# Output of a DFT surrogate for known or invented materials (not calculations)

When P63mc CdS(10-10) on R-3 Ba2BiSbO6(11-20), fit 3 is calculated with ML-r2SCAN+rVV10, the interface dipole potential step ΔV is 0.83 eV.
We ran ML-r2SCAN shifted to the HSE06 gap on Tb3Si2O6Cl5 (space group C2/m, no. 12) and found that its birefringence (λ = 589 nm) is 0.046.